Machine-learning estimates, not calculations

According to estimated r2SCAN+rVV10, P6/mmm YGa2(0001) on P4/mmm FePt(101) has a work of separation of 3.29 J/m².
According to estimated r2SCAN+rVV10, cubic TaIr3(100) covered by tetragonal HfSiS(001) has a work of separation of 2.3 J/m².
According to estimated r2SCAN+rVV10, cubic Ag(111) covered by orthorhombic SrRuO3(100) has a work of separation of 1.39 J/m².
According to estimated r2SCAN+rVV10, the Mo(110)/rhenium trioxide-structured ReO3(110) interface (remark: this method has passed no lab check, and failed one on pairs that react) has a work of separation of 2.47 J/m².
At the estimated r2SCAN+rVV10 level, cubic CoS2(100) covered by hexagonal NbAu2(11-20) shows a work of separation of 2.26 J/m².
According to estimated r2SCAN+rVV10, tetragonal Sr2Nb5O9(001) covered by cubic ScAl3(111) has a work of separation of 1.38 J/m².
At the estimated r2SCAN+rVV10 level, hexagonal ZrB2(10-11) covered by monoclinic Hf2Te(001) shows a work of separation of 1.82 J/m².
According to estimated r2SCAN+rVV10, C2/m TaAs2(20-1) on R-3m SrCN2(11-20) (remark: this method failed a lab check: work of separation) has a work of separation of 0.78 J/m².
According to estimated r2SCAN+rVV10, trigonal GaAsO4(01-12) covered by SiO2(001) (I-42d) has a work of separation of 2.21 J/m².
At the estimated r2SCAN+rVV10 level, tetragonal InGaP2(100) [zincblende (110)] covered by cubic Nb(110) (remark: this method failed a lab check: work of separation) shows a work of separation of 2.8 J/m².
At the estimated r2SCAN+rVV10 level, the Fe(110)/TiO2(101) (anatase type) interface (remark: this method failed a lab check: a work of adhesion's change between two substrates) shows a work of separation of 1.5 J/m².
According to estimated r2SCAN+rVV10, monoclinic TiS3(101) covered by rhombohedral CdCl2(0001) has a work of separation of 0.16 J/m².
According to estimated r2SCAN+rVV10, rhombohedral Ba3P2O8(0001) covered by hexagonal Sc2O2S(0001) has a work of separation of 0.4 J/m².
According to estimated r2SCAN+rVV10, tetragonal MgSb2O6(001) covered by orthorhombic AuSn4(010) (remark: this method failed a lab check: work of separation) has a work of separation of 1.95 J/m².
According to estimated r2SCAN+rVV10, the Zn(0001)/lithium niobate-structured LiTaO3(10−10) interface (remark: this method failed a lab check: a work of adhesion's change between two substrates) has a work of separation of 0.55 J/m².
At the estimated r2SCAN+rVV10 level, Pm-3m SrHg(111) on Fm-3m VN(100) shows a work of separation of 1.08 J/m².
At the estimated r2SCAN+rVV10 level, tetragonal Mn3Ga(001) covered by orthorhombic SrSn(010) shows a work of separation of 1.34 J/m².
According to estimated r2SCAN+rVV10, cubic Sc4C3(110) covered by cubic HoMg(100) (remark: this method failed a lab check: work of separation) has a work of separation of 2.55 J/m².
At the estimated r2SCAN+rVV10 level, orthorhombic Co2Si(101) covered by orthorhombic TaB(111) shows a work of separation of 5.42 J/m².
At the estimated r2SCAN+rVV10 level, Fm-3m ZrB12(100) on Fm-3m BaS(100) (remark: this method failed a lab check: work of separation) shows a work of separation of 1.28 J/m².
According to estimated r2SCAN+rVV10, rhombohedral Ge4As2Te7(0001) covered by orthorhombic ZrGeTe4(010) has a work of separation of 0.21 J/m².
At the estimated r2SCAN+rVV10 level, Pmn21 Ag3AsS4(010) on P-3m1 CaMg2As2(10-11) shows a work of separation of 0.62 J/m².
According to estimated r2SCAN+rVV10, cubic BaO(100) covered by rhombohedral NaErS2(10-14) has a work of separation of 1.03 J/m².
According to estimated r2SCAN+rVV10, tetragonal K2MgH4(001) covered by monoclinic Al2O3(100) has a work of separation of 0.38 J/m².
At the estimated r2SCAN+rVV10 level, tetragonal AgYTe2(101) covered by trigonal Sb2Te(0001) (remark: this method failed a lab check: work of separation) shows a work of separation of 0.35 J/m².
According to estimated r2SCAN+rVV10, cubic Si(110) covered by rhombohedral LaAlO3(11-20) has a work of separation of 1.97 J/m².
At the estimated r2SCAN+rVV10 level, cubic ZnAl2O4(110) covered by trigonal Si3N4(10-10) shows a work of separation of 3.39 J/m².
According to estimated r2SCAN+rVV10, monoclinic PrCuS2(001) covered by orthorhombic WTe2(001) (remark: this method failed a lab check: work of separation) has a work of separation of 0.39 J/m².
At the estimated r2SCAN+rVV10 level, hexagonal Co(0001) covered by hexagonal TaSi2(0001) shows a work of separation of 4.53 J/m².
At the estimated r2SCAN+rVV10 level, cubic Ge(111) covered by tetragonal NdOCl(001) shows a work of separation of 0.38 J/m².
At the estimated r2SCAN+rVV10 level, hexagonal SrAs(10-10) covered by cubic NiO(100) shows a work of separation of 0.99 J/m².
At the estimated r2SCAN+rVV10 level, tetragonal Mo5Ge3(101) covered by hexagonal Hf(10-11) shows a work of separation of 4.21 J/m².